Surrogate-model predictions

formula & functional & remark & result \\
\hline
P63/mcm Hf5Al3N(10-10) on Fd-3m LaPt2(110) & estimated r²SCAN+rVV10 & - & work of separation (WoS) 3.43 J/m^2 \\
Ce(001) on LiNbO3(11−20) (lithium niobate structure) & estimated r²SCAN+rVV10 & this method failed a lab check: a work of adhesion's change between two substrates & interfacial cleavage energy 2.12 J/m^2 \\
Im-3m Nb(111) on Fm-3m Ir(110) & estimated r²SCAN+rVV10 & - & work of separation (WoS) 6.16 J/m^2 \\
Pnnm Pd$_{2}$B(010)/I4$_{1}$/amd Sn(110) & estimated r²SCAN+rVV10 & - & work of separation (WoS) 2.09 J/m^2 \\
Ni(001) coating on B-type pentoxide-type Nb$_{2}$O$_{5}$(100) & estimated r²SCAN+rVV10 & this method failed a lab check: a work of adhesion's change between two substrates & interfacial cleavage energy 1.55 J/m^2 \\
Pm$\bar{3}$m TmIn$_{3}$(100)/P4/nmm ZrSiSe(001) & estimated r²SCAN+rVV10 & - & work of separation (WoS) 0.95 J/m^2 \\
Pm$\bar{3}$m AuZn(110)/I4/mmm TaNi$_{2}$(110) & estimated r²SCAN+rVV10 & - & work of separation (WoS) 3.38 J/m^2 \\
Fm$\bar{3}$m LaSe(100)/P$\bar{6}$2m Pd$_{2}$Si(10$\bar{1}$0) & estimated r²SCAN+rVV10 & - & work of separation (WoS) 1.99 J/m^2 \\
Pm$\bar{3}$m FeCo(110)/Pm$\bar{3}$m Ti$_{3}$AlC(100) & estimated r²SCAN+rVV10 & - & work of separation (WoS) 4.34 J/m^2 \\
R$\bar{3}$m PdCoO$_{2}$(0001)/I$\bar{4}$2d AgGaS$_{2}$(101) & estimated r²SCAN+rVV10 & this method failed a lab check: work of separation & work of separation (WoS) 2.54 J/m^2 \\
Fm-3m YH2(111) on Pmmn Ag3Sn(001) & estimated r²SCAN+rVV10 & - & work of separation (WoS) 1.42 J/m^2 \\
R$\bar{3}$m RbSmO$_{2}$(10$\bar{1}$1)/F$\bar{4}$3m VFeSb(110) & estimated r²SCAN+rVV10 & - & work of separation (WoS) 0.91 J/m^2 \\